{"compound": "Pd13Te3 (110) deposited on tetragonal ZrO2 (101)", "method": "ML-r2SCAN+rVV10 with HSE06 band edges", "remark": "this method failed a lab check", "electron barrier [eV]": 2.18}
{"compound": "Cmcm ZrSi(010) on Pbam Ca2SnO4(010)", "method": "ML-r2SCAN+rVV10 with HSE06 band edges", "remark": "this method failed a lab check", "electron barrier [eV]": 0.73}